Estimated by a model fitted to DFT

crystal	method	remark	ideal work of separation [J/m²]
HfSi(001) [Pnma] on a ScGe(010) [Cmcm] substrate	surrogate r2SCAN+rVV10	-	2.2
I4/mmm NbGa3(112) on Pm-3m ErMg(110)	surrogate r2SCAN+rVV10	-	2.6
PaAs(100) [Fm-3m] on a LaTe(100) [Fm-3m] substrate	surrogate r2SCAN+rVV10	-	1
Cmcm CaAg(111) on Pbcn V2C(110)	surrogate r2SCAN+rVV10	-	2.2
Fm-3m Co2MnSi(111) on R-3m NaHoS2(0001)	surrogate r2SCAN+rVV10	this method failed a lab check: work of separation	1.3
NbO(100) [Pm-3m] on a NdHg(100) [Pm-3m] substrate	surrogate r2SCAN+rVV10	-	2.7
Sr2Ru3O10(100) [C2/m] on a C(110) [Fd-3m] substrate	surrogate r2SCAN+rVV10	this method failed a lab check: work of separation	0.5
BaAg2(011) [Imma] on a Bi2Al4O9(010) [Pbam] substrate	surrogate r2SCAN+rVV10	this method failed a lab check: work of separation	0.8
Ti2AlN(0001) [P63/mmc] on a PrCd(111) [Pm-3m] substrate	surrogate r2SCAN+rVV10	-	2.7
Fm-3m AgCl(100) on C2/m AlNbO4(001)	surrogate r2SCAN+rVV10	-	0.5
TiH2(101) [I4/mmm] on a HfO2(101) [P42/nmc] substrate	surrogate r2SCAN+rVV10	this method failed a lab check: work of separation	1.1
CdF2(111) [Fm-3m] on a Ba5Nb4O15(0001) [P-3m1] substrate	surrogate r2SCAN+rVV10	-	0.6
Th(110) [Fm-3m] on a ZrO2(110) [Pca21] substrate	surrogate r2SCAN+rVV10	this method failed a lab check: work of separation	2.5
BN(110) [F-43m] on a CsAuCl3(001) [I4/mmm] substrate	surrogate r2SCAN+rVV10	-	0.2
TaN(10-10) [P-6m2] on a LaCd(111) [Pm-3m] substrate	surrogate r2SCAN+rVV10	-	2.1
RuTe2(100) [Pa-3] on a SrTe(100) [Fm-3m] substrate	surrogate r2SCAN+rVV10	-	0.6
Cu(110) [Fm-3m] on an YNiBi(110) [F-43m] substrate	surrogate r2SCAN+rVV10	this method failed a lab check: work of separation	2.4
I4/mmm TiH2(101) on Fm-3m LaSb(100)	surrogate r2SCAN+rVV10	-	1.2
TaMoN(001) [P4/nmm] on a Ni5Ge3(110) [C2] substrate	surrogate r2SCAN+rVV10	-	1.9
Fm-3m NdTe(100) on P6/mmm La10Si8O3(10-10)	surrogate r2SCAN+rVV10	-	1.2
P-3m1 Zr5Te6(11-20) on P63/m Ti3Se4(10-10)	surrogate r2SCAN+rVV10	-	1.3
KLaO2(10-14) [R-3m] on a Sc2S3(001) [Fddd] substrate	surrogate r2SCAN+rVV10	-	1
P213 PtAl(111) on Fm-3m Rh2P(111)	surrogate r2SCAN+rVV10	-	3.4
Mo(110) [Im-3m] on a CdAs2O6(10-11) [P-31m] substrate	surrogate r2SCAN+rVV10	this method failed a lab check: work of separation	2.9
R3m RbIO3(11-20) on F-43m ScNiSb(110)	surrogate r2SCAN+rVV10	-	2.7
Ru(10-10) [P63/mmc] on a KErTe2(10-14) [R-3m] substrate	surrogate r2SCAN+rVV10	this method failed a lab check: work of separation	1.9
NiSb(10-10) [P63/mmc] on a ZrW2(110) [Fd-3m] substrate	surrogate r2SCAN+rVV10	-	3.1
ZrB2(11-20) [P6/mmm] on a NbB(111) [Cmcm] substrate	surrogate r2SCAN+rVV10	-	4.8
CuAu(001) [P4/mmm] on a ThRh3(100) [Pm-3m] substrate	surrogate r2SCAN+rVV10	-	4.9
Ru(0001) [P63/mmc] on a ZnSe(110) [F-43m] substrate	surrogate r2SCAN+rVV10	this method failed a lab check: work of separation	1.8
MgSe(100) [Fm-3m] on an AlGaAs2(001) [P-4m2] [zincblende (100)] substrate	surrogate r2SCAN+rVV10	-	0.9
Ag(111)–Sr-terminated SrSnO3(010) (orthorhombic perovskite structure) interface	surrogate r2SCAN+rVV10	this method failed a lab check: a work of adhesion's change between two substrates	0.7